Surrogate-model predictions

compound & space group & case & functional & remark & result \\
\hline
sapphire (Al2O3) & - & Si–Si defect pair (Si_Al–Si_Al) & ML-HSE06 & - & pair binding energy (positive = bound) for (Si_Al-Si_Al)^+2 from Si_Al^+1 + Si_Al^+1 -0.4 eV \\
monoclinic HfO2 & P21/c & B on Hf's site next to interstitial H & estimated HSE06 & shallow levels aren't counted & (+1/0) donor level above the valence band 0.64 eV \\